compound  space group  system  functional  remark  result
Tl3H6Se2S4Cl3  P21/m, No. 11  -  ML-HSE06  -  ε∞ 4.47
ZrPtSn(011) surface  Pnma, No. 62  -  ML-r2SCAN  -  electron work function 4.02 eV
Si0.28125Ge0.71875/Al0.125Ga0.875As on GaAs(001)  -  -  ML-HSE06 + SOC  this method failed a lab check  valence-band edge of Si0.28125Ge0.71875 above that of Al0.125Ga0.875As 0.44 eV
HfIr3 on Si(001), with segregated S  -  -  ML-r2SCAN with HSE06 band edges  this method failed a lab check  Ec − EF at the interface 0.45 eV
amorphous Si84Ta12Mg4 oxynitride with 56% N  -  -  ML-r2SCAN+rVV10  a learned potential made the glass  gravimetric density 3.73 g/cm³
TiVTe4(001) surface  P2/m, No. 10  -  ML-r2SCAN  -  electron work function 5.17 eV
Cu2Ag24B2Te7Se18  Pmn21, No. 31  -  ML-r2SCAN  -  high-frequency dielectric constant ε∞ (r2SCAN) 11.1
SnMoSe5  C2, No. 5  Mo self-interstitial (Mo_i), in the growth environment that most promotes this defect  ML-r2SCAN+rVV10 with HSE06 band edges  further charges may be stable  defect formation energy at mid-gap 2.42 eV
BaTiO3(110) surface  Imma, No. 74  from the bulk band edges  ML-r2SCAN  -  ionisation energy 5.97 eV
LiCrF6  C2, No. 5  -  ML-r2SCAN+U  without LO-TO splitting  highest optical phonon frequency at Γ 719 cm^-1
PdPt2Zn  P4/mmm, No. 123  -  ML-r2SCAN  -  formation energy -0.37 eV per atom
LaIrPtP2  P4/nmm, No. 129  -  ML-r2SCAN  -  Drude plasma energy ħΩ_p 3.72 eV